Compound  Space group  Theory  Result
tetragonal Zr₂RhPd₄Sb₃  P4̄m2  ML-DFT (r2SCAN)  interband ε2 (1.5 eV) 21.9
orthorhombic LaSe₂S  Cmcm  ML-r²SCAN+rVV10  elastic constant (C11) 131 GPa